Estimates, from a fitted model

Columns: ML-estimated refractive index; ML-estimated enthalpy of formation from the elements [eV/atom]; ML-estimated bulk modulus [GPa]
SrSH2O5: 1.6, -1.98, 47.3
K3RhI6O12: 2.0, -0.88, 28.7
LiTaN2 (space group R-3m): 3.1, -1.19, 147
Ag3Na3Al2Cl12: 1.7, -1.58, 23.4
Ba2NF: 2.2, -1.99, 49.3
In2Pt2O7: 2.6, -1.23, 235
NRb4TeO3 (space group Pbcm): 1.7, -1.30, 21.6
Ca2GeS4: 2.1, -1.60, 44.4